Estimates for ideal, clean interfaces

estimated r2SCAN+rVV10 predicts that Sr(111) on TiSi2(010) (C49 structure) (remark: this method has passed no lab check, and failed one on pairs that react) has a work of separation W_sep of 1.81 J/m^2.

estimated r2SCAN+rVV10 gives strontium fluoride (110) on a thallium indium diselenide (211) substrate a work of separation W_sep of 0.41 J/m^2.

estimated r2SCAN+rVV10 gives Cu2CdSnTe4(001) on a zinc indium telluride (100) substrate a work of separation W_sep of 0.42 J/m^2.

estimated r2SCAN+rVV10 predicts that Co(0001) on RuB2(210) (ruthenium diboride structure) (remark: this method has passed no lab check, and failed one on pairs that react) has a work of separation W_sep of 3.87 J/m^2.

estimated r2SCAN+rVV10 gives zirconium triselenide (101) on a LaOS(110) substrate a work of separation W_sep of 0.6 J/m^2.

estimated r2SCAN+rVV10 gives divanadium carbide (010) on a MgAg(100) substrate a work of separation W_sep of 2.52 J/m^2.

estimated r2SCAN+rVV10 predicts that cobalt monosilicide (110) on a platinum(111) substrate has a work of separation W_sep of 4.09 J/m^2.

estimated r2SCAN+rVV10 predicts that NbIr3(100) on a niobium(111) substrate has a work of separation W_sep of 5.29 J/m^2.

estimated r2SCAN+rVV10 predicts that Mo5Ge3(110) on a barium germanate (001) substrate (remark: this method failed a lab check: work of separation) has a work of separation W_sep of 1.13 J/m^2.

estimated r2SCAN+rVV10 predicts that Im-3m W(100) on Pm-3m NiAl(110) has a work of separation W_sep of 4.25 J/m^2.

estimated r2SCAN+rVV10 gives Bi(0001) on VC(110) (rock salt structure) (remark: this method has passed no lab check, and failed one on pairs that react) a work of separation W_sep of 1.4 J/m^2.

estimated r2SCAN+rVV10 predicts that palladium monotelluride (10-10) on a copper aluminum ditelluride (110) substrate (remark: this method failed a lab check: work of separation) has a work of separation W_sep of 0.94 J/m^2.

estimated r2SCAN+rVV10 predicts that R-3 Pd20Te7(01-12) on Cmcm BaZnOS(010) (remark: this method failed a lab check: work of separation) has a work of separation W_sep of 0.85 J/m^2.

estimated r2SCAN+rVV10 gives calcium pyroniobate (110) on a Sr3GeO(100) substrate a work of separation W_sep of 1.27 J/m^2.

estimated r2SCAN+rVV10 gives R-3c Al2O3(0001) on R-3m Cs2O(0001) a work of separation W_sep of 1.23 J/m^2.

estimated r2SCAN+rVV10 gives Mo5Ge3(101) on a ditantalum boride (211) substrate a work of separation W_sep of 4.47 J/m^2.

estimated r2SCAN+rVV10 predicts that TiAlN2(001) [rock salt (100)] on a silver(111) substrate has a work of separation W_sep of 1.75 J/m^2.

estimated r2SCAN+rVV10 predicts that Si-ended ruthenium monosilicide (111) with a lithium(110) overlayer (remark: this method has passed no lab check, and failed one on pairs that react) has a work of separation W_sep of 2.54 J/m^2.

estimated r2SCAN+rVV10 predicts that scandium monosilicide (111) on a Sr3P2O8(01-15) substrate (remark: this method failed a lab check: work of separation) has a work of separation W_sep of 1.23 J/m^2.

estimated r2SCAN+rVV10 predicts that Ta2AlC(0001) on a dimolybdenum nitride (101) substrate has a work of separation W_sep of 5.12 J/m^2.

estimated r2SCAN+rVV10 predicts that sodium fluoride (100) on a zirconium diselenide (0001) substrate has a work of separation W_sep of 0.23 J/m^2.

estimated r2SCAN+rVV10 gives tantalum disilicide (0001) on a magnesium fluoride (101) substrate (remark: this method failed a lab check: work of separation) a work of separation W_sep of 0.75 J/m^2.

estimated r2SCAN+rVV10 predicts that chromium dioxide (101) on a silver(111) substrate has a work of separation W_sep of 1.5 J/m^2.

estimated r2SCAN+rVV10 gives nickel subsulfide (10-11) on a Ba2ZrO4(001) substrate (remark: this method failed a lab check: work of separation) a work of separation W_sep of 1.29 J/m^2.

estimated r2SCAN+rVV10 predicts that molybdenum(110) on a BST50(110) [perovskite (100)] substrate (remark: this method failed a lab check: work of separation) has a work of separation W_sep of 2.21 J/m^2.

estimated r2SCAN+rVV10 predicts that P63/mmc WB2(0001) on I41/amd MoB(001) has a work of separation W_sep of 6.04 J/m^2.

estimated r2SCAN+rVV10 predicts that Fm-3m NiSi2(111) on Fm-3m ZrN(100) has a work of separation W_sep of 2.18 J/m^2.

estimated r2SCAN+rVV10 gives Fd-3m Ge(100) on P4/nmm AgLaOS(102) a work of separation W_sep of 1.27 J/m^2.

estimated r2SCAN+rVV10 gives hafnium dodecaboride (111) on a c-BN(111)B substrate (remark: this method failed a lab check: work of separation) a work of separation W_sep of 4.62 J/m^2.

estimated r2SCAN+rVV10 gives Fm-3m K2O(110) on Pmn21 AgCd2GaS4(100) a work of separation W_sep of 1.08 J/m^2.

estimated r2SCAN+rVV10 gives Cmce Ga(001) on Fm-3m ZrN(100) a work of separation W_sep of 1.63 J/m^2.

estimated r2SCAN+rVV10 predicts that LiGa(100) on a ruthenium diselenide (100) substrate (remark: this method failed a lab check: work of separation) has a work of separation W_sep of 1.75 J/m^2.